Estimated by a model fitted to DFT

* cubic Cu(100) on a tetragonal BaSe3(100) substrate: ML-predicted r2SCAN+rVV10 (remark: this method failed a lab check: work of separation) work of separation per unit area 1.9 J/m²
* orthorhombic RuAs2(010) on a rhombohedral KErTe2(10-14) substrate: ML-predicted r2SCAN+rVV10 work of separation per unit area 0.6 J/m²
* cubic TmIn3(100) on a tetragonal ZrSiS(001) substrate: ML-predicted r2SCAN+rVV10 work of separation per unit area 1.1 J/m²
* cubic MgCu2(110) on a cubic K2Te(111) substrate: ML-predicted r2SCAN+rVV10 (remark: this method failed a lab check: work of separation) work of separation per unit area 0.7 J/m²
* rhombohedral NiCl2(0001) on a cubic Cu2O(110) substrate: ML-predicted r2SCAN+rVV10 work of separation per unit area 0.5 J/m²
* Pm-3m SrTl(110) on Fm-3m Pd(100): ML-predicted r2SCAN+rVV10 work of separation per unit area 3.1 J/m²
* trigonal Sc2C(0001) on a SnSe(010) [Cmcm] substrate: ML-predicted r2SCAN+rVV10 (remark: this method failed a lab check: work of separation) work of separation per unit area 1.9 J/m²
* monoclinic ZrTe3(001) on a tetragonal Co2B(101) substrate: ML-predicted r2SCAN+rVV10 work of separation per unit area 1.6 J/m²
* hexagonal YbSi2(11-20) on a rhombohedral Sb2TeSe2(0001) substrate: ML-predicted r2SCAN+rVV10 (remark: this method failed a lab check: work of separation) work of separation per unit area 0.6 J/m²
* cubic Cu3Au(100) on a hexagonal NbN(10-11) substrate: ML-predicted r2SCAN+rVV10 work of separation per unit area 3.3 J/m²
* R32 Ni3Se2(01-12) on Fm-3m Ag(100): ML-predicted r2SCAN+rVV10 work of separation per unit area 0.9 J/m²
* hexagonal Ta3AlC2(0001) on a rhombohedral PtCoO2(0001) substrate: ML-predicted r2SCAN+rVV10 work of separation per unit area 7.5 J/m²
* orthorhombic NiSi(001) on a trigonal PtSe2(0001) substrate: ML-predicted r2SCAN+rVV10 work of separation per unit area 1.1 J/m²
* cubic NbRh3(100) on a triclinic CaGe2O5(010) substrate: ML-predicted r2SCAN+rVV10 (remark: this method failed a lab check: work of separation) work of separation per unit area 2.1 J/m²
* orthorhombic NiSb2(010) on a cubic Th(111) substrate: ML-predicted r2SCAN+rVV10 work of separation per unit area 2.3 J/m²
* Rh(111) on SiO2(100) (rutile structure): ML-predicted r2SCAN+rVV10 (remark: this method failed a lab check: a work of adhesion's change between two substrates) interface separation energy 0.4 J/m²